Surrogate-model predictions for real and hypothetical materials (not first-principles results):

BaBeGe2N4 (No. 7), temperature: 300 by ML-r²SCAN → isotopically pure average lattice thermal conductivity at 300 K (r2SCAN, BTE) 7.9 W/m·K